Surrogate-model predictions

Re(0001)/TiO2-terminated cubic perovskite-type BaTiO3(001) | surrogate r2SCAN+rVV10 (remark: this method failed a lab check: a work of adhesion's change between two substrates) | W_sep 2.15 J/m2
I4/mmm TiGa3(001) on C2/m NbTe2(20-1) | surrogate r2SCAN+rVV10 | W_sep 1.3 J/m2